# Output of a DFT surrogate for real and hypothetical materials (not first-principles results)

ML-HSE06 run on CsNd2CuS4 [P2/m] (remark: 4f levels left out) finished: estimated electronic band gap = 1.90 eV
ML-evGW0 run on TlNbS3 [Pnma] finished: estimated electronic band gap = 1.06 eV
ML-HSE06 run on V2O3F3 [P1] finished: estimated electronic band gap = 2.70 eV
ML-HSE06 run on BaCa7Ge4Se12 [Immm] finished: estimated electronic band gap = 1.44 eV
ML-HSE06 run on PtZn2V2Te7 [R3m] finished: estimated electronic band gap = 0.00 eV
ML-HSE06+D3 run on LaWO5 [P-1] finished: estimated electronic band gap = 3.86 eV
ML-HSE06 with spin-orbit coupling run on YTe [P-3m1] finished: estimated electronic band gap = 0.00 eV
ML-HSE06 run on PbZrO4 [Cmmm] finished: estimated electronic band gap = 2.46 eV
ML-HSE06 run on Mn2HfSbO8 [Cmmm] finished: estimated electronic band gap = 0.00 eV
ML-HSE06 run on La3AlS6 [Cmc21] finished: estimated electronic band gap = 3.26 eV
ML-HSE06 run on VSe5 [Cmcm] finished: estimated electronic band gap = 0.00 eV
ML-HSE06 run on ZnSiO3 [P212121] finished: estimated electronic band gap = 5.46 eV
ML-HSE06 run on NiGe2O4 [Imma] finished: estimated electronic band gap = 1.67 eV
ML-HSE06 run on LaPaN2Te [I4mm] finished: estimated electronic band gap = 2.02 eV
ML-HSE06 run on Hf3GeSi2O12 [C2/c] finished: estimated electronic band gap = 6.58 eV
ML-HSE06 run on K2CaNiO4 [I41/a] finished: estimated electronic band gap = 2.11 eV